Task: estimate the ML-r²SCAN result for Cu4AuZn4 (space group I4/mmm, #139).
Answer: permittivity at 633 nm (ε2) 6.3

Task: estimate the ML-r²SCAN with HSE06's shift result for W0.72La0.28O2.58 glass (remark: a learned potential made the glass; this method failed a lab check).
Answer: refractive index at 633 nm 1.901

Q: What does ML-r²SCAN give for rubidium metatitanate (space group P4/ncc, #130)?
A: The vibrational free energy (1000 K) is -339 meV/atom.

Task: estimate the ML-r²SCAN result for ZrNi2GaSi (space group P4/nmm).
Answer: elastic constant (C44) 88.1 GPa

Task: estimate the ML-r²SCAN+rVV10 with HSE06 band edges result for BeTe(110)/CaTiSiO5(100).
Answer: conduction offset (film less substrate) 1.64 eV

Task: estimate the ML-r²SCAN result for Y2ScIn5 (space group I4/mmm, #139).
Answer: interband ε2 (1.5 eV) 34.1

Task: estimate the ML-r²SCAN result for CuTeF6 (space group C2/c, #15).
Answer: estimated least direct gap slope with log volume -0.19 eV

Task: estimate the ML-r²SCAN result for Cu2ZnGeO4 (space group P63/mmc, #194).
Answer: vibrational free energy (100 K) 61.0 meV/atom

Q: What does ML-r²SCAN give for Ra2VNiO6 (space group Fm-3m)?
A: The largest atomic moment is 1.17 μB.

Task: estimate the ML-revTPSS result for Sc2B (space group P63/mmc).
Answer: density 3.13 g/cm³

Q: What does ML-r²SCAN give for YSc6RuO11 (space group P4/mmm, #123)?
A: The magnetisation is 0.013 T.

Task: estimate the ML-r²SCAN result for YScPt4Zn2 (space group P-6m2, #187).
Answer: permittivity at 633 nm (ε2) 16.3

Q: What does ML-r²SCAN+SOC give for CH6ZnCl3P (space group Pc, #7)?
A: The valence spin splitting is 0.43 meV.

Task: estimate the ML-r²SCAN result for Co6Ag (space group P21/m, #11).
Answer: absorption of a small sphere in water (400 to 700 nm) 15.1 μm²/μm³

Task: estimate the ML-r²SCAN+SOC result for Tl3Mg2PaO6 (space group C2/m).
Answer: conduction spin splitting coefficient α 0.0000 eV Å

Q: What does ML-r²SCAN give for MgLaGa2 (space group Cmcm, #63)?
A: The interband ε2 (1 eV) is 26.4.

Task: estimate the ML-r²SCAN+U result for Mn(SnF4)2 (space group C2/c, #15) (at a temperature of 300 K).
Answer: lattice thermal conductivity 1.06 W/(m K)

Q: What does ML-optB86b-vdW give for Li2YCu2Te4 (space group P-3m1, #164)?
A: The net moment is 0.000 μB/atom.

Q: What does ML-r²SCAN give for Mg4PdCu2 (space group R-3m, #166)?
A: The interband ε2 (0.5 eV) is 72.

Q: What does ML-r²SCAN give for Cd2Ni3N2 (space group Cmce, #64)?
A: The net moment is 0.000 μB/atom.

Task: estimate the ML-r²SCAN+U result for Ni3MnO4 (space group Cmmm, #65).
Answer: Young's modulus 243 GPa

Task: estimate the ML-r²SCAN result for a neutral vacancy on the Pd sublattice in Hf6Fe2Pd3N (space group P63/mmc, #194).
Answer: change of the net moment by a vacancy 0.016 μB

Q: What does ML-r²SCAN give for Sn3Au3Mn8 (space group C2/m, #12)?
A: The absorption of a small sphere in water (400 to 700 nm) is 15.0 μm²/μm³.

Task: estimate the ML-r²SCAN result for SrPbLaSbO6 (space group Pc, #7).
Answer: strongest infrared line's intensity 974 km/mol